Be1 Cl3 H3 Zn2 in P42 by ML-DFT-r2SCAN (remark: without LO-TO splitting) → highest Γ-point phonon frequency 2241 1/cm